Surrogate-model predictions

Within surrogate r2SCAN+rVV10, K₃P(101̄0) (P6₃/mmc) on top of NiSi₃P₄(101) (I4̄2m) is found to have a work of separation of 1.24 J/m².
Within surrogate r2SCAN+rVV10, ZrSi₂(021) (Cmcm) on top of Co₂FeAl(110) (Fm3̄m) is found to have a work of separation of 3.33 J/m².
P63/mcm Hf5Ge3(10-11) on I4/mcm Ta2Ni(101) was studied in surrogate r2SCAN+rVV10, where its work of separation equals 4.09 J/m².
Within surrogate r2SCAN+rVV10, ZrOS(100) (P2₁3) on top of CuAlO₂(011̄2) (R3̄m) is found to have a work of separation of 1.49 J/m².
Within surrogate r2SCAN+rVV10, P6/mmm NbB2(10-11) on Im-3m Ir3Ge7(110) is found to have a work of separation of 2.39 J/m².
I4/mcm Nb5Si3(110) on P-3m1 PtSe2(0001) was studied in surrogate r2SCAN+rVV10, where its work of separation equals 2.26 J/m².
Within surrogate r2SCAN+rVV10, MoN(101̄0) (P6₃mc) on top of NbRh₃(110) (Pm3̄m) is found to have a work of separation of 4.42 J/m².
Within surrogate r2SCAN+rVV10, GaP(110) (F4̄3m) on top of Ag₂O(110) (Pn3̄m) is found to have a work of separation of 1.54 J/m².
Within surrogate r2SCAN+rVV10, BaF₂(111) with a Ca(001) overlayer (remark: this method failed a lab check: a work of adhesion's change between two substrates) is found to have a work of separation of 0.67 J/m².
Within surrogate r2SCAN+rVV10, ZrSi₂(001) (Cmcm) on top of K₂HgO₂(001) (I4/mmm) (remark: this method failed a lab check: work of separation) is found to have a work of separation of 0.45 J/m².
Within surrogate r2SCAN+rVV10, F-43m LiZnP(110) on P-43m Cu3NbS4(110) is found to have a work of separation of 1.02 J/m².
Within surrogate r2SCAN+rVV10, Fm-3m KF(100) on Cmcm La3TaO7(001) is found to have a work of separation of 0.84 J/m².
Ni₃Sn₄(100) (C2/m) on top of LaMg(100) (Pm3̄m) was studied in surrogate r2SCAN+rVV10, where its work of separation equals 2.82 J/m².
NiSi(111) (Pnma) on top of V₃B₄(001) (Immm) was studied in surrogate r2SCAN+rVV10, where its work of separation equals 4.55 J/m².
FeAl₃Si₂(001) (Pbcn) on top of Ag₂F(011̄1) (P3̄m1) was studied in surrogate r2SCAN+rVV10, where its work of separation equals 2.61 J/m².
Im-3m Mo(100) on Pmn21 AgCd2GaS4(100) was studied in surrogate r2SCAN+rVV10 (remark: this method failed a lab check: work of separation), where its work of separation equals 2.75 J/m².
CuS₂(110) (Pa3̄) on top of Hf₅Ge₃(101̄1) (P6₃/mcm) was studied in surrogate r2SCAN+rVV10, where its work of separation equals 3.92 J/m².
HfC(110) with a Zn(0001) overlayer was studied in surrogate r2SCAN+rVV10 (remark: this method has passed no lab check, and failed one on pairs that react), where its work of separation equals 3.09 J/m².
Within surrogate r2SCAN+rVV10, In(101) (I4/mmm) on top of Rb₂HgO₂(001) (I4/mmm) (remark: this method failed a lab check: work of separation) is found to have a work of separation of 0.28 J/m².
Mo-terminated Mo₃Si(001) with a Cr(110) overlayer was studied in surrogate r2SCAN+rVV10 (remark: this method has passed no lab check, and failed one on pairs that react), where its work of separation equals 4.01 J/m².
TiGa₃(112) (I4/mmm) on top of NaCl(100) (Fm3̄m) was studied in surrogate r2SCAN+rVV10 (remark: this method failed a lab check: work of separation), where its work of separation equals 0.31 J/m².
Within surrogate r2SCAN+rVV10, BaSiN₂(010) (Cmce) on top of HgF₂(110) (Fm3̄m) is found to have a work of separation of 1.31 J/m².
SrHg(100) (Pm3̄m) on top of ThTe(111) (Pm3̄m) was studied in surrogate r2SCAN+rVV10, where its work of separation equals 1.72 J/m².
Within surrogate r2SCAN+rVV10, R-3c AlF3(10-11) on R-3c TeO3(0001) is found to have a work of separation of 1.44 J/m².
Ir₄Si₅(001) (P2₁/m) on top of Cu₂CdSiTe₄(103) (I4̄2m) was studied in surrogate r2SCAN+rVV10 (remark: this method failed a lab check: work of separation), where its work of separation equals 1.3 J/m².
quartz-type GeO₂(0001) with an In(101) overlayer was studied in surrogate r2SCAN+rVV10 (remark: this method failed a lab check: a work of adhesion's change between two substrates), where its work of separation equals 0.37 J/m².
Within surrogate r2SCAN+rVV10, P63mc BeO(10-10) on P-31m SrSb2O6(11-20) is found to have a work of separation of 1.1 J/m².
Within surrogate r2SCAN+rVV10, Pd₂₀Te₇(011̄2) (R3̄) on top of ScRh₃(100) (Pm3̄m) is found to have a work of separation of 3.3 J/m².
Ti₃O(0001) (P3̄1c) on top of Ti₂AlN(0001) (P6₃/mmc) was studied in surrogate r2SCAN+rVV10, where its work of separation equals 4.75 J/m².
Within surrogate r2SCAN+rVV10, PtIn₂(111) (Fm3̄m) on top of LaRh(001) (Cmcm) is found to have a work of separation of 1.88 J/m².
MoB(001) (I4₁/amd) on top of Ag(110) (Fm3̄m) was studied in surrogate r2SCAN+rVV10, where its work of separation equals 2.24 J/m².
P-3m1 MgBr2(0001) on C2/c Y2SiO5(11-1) was studied in surrogate r2SCAN+rVV10, where its work of separation equals 0.29 J/m².